# Properties predicted by machine learning for possibly hypothetical materials

* Sb₄₉S₅₁ glass: ML-r2SCAN+rVV10 (remark: a learned potential made the glass) modulus of elasticity 21.2 GPa
* amorphous B47Zr28Ca25 oxynitride with 17% N: ML-r2SCAN+rVV10 (remark: a learned potential made the glass) modulus of elasticity 82 GPa
* Fe₂₃Ge₂₉C₄₈ glass: ML-r2SCAN+rVV10 (remark: a learned potential made the glass) modulus of elasticity 115 GPa
* Hf₀.₄₇B₀.₂₉Al₀.₂₄O₁.₅₃₅N₀.₁₃₃ glass: ML-r2SCAN+rVV10 (remark: a learned potential made the glass) modulus of elasticity 129 GPa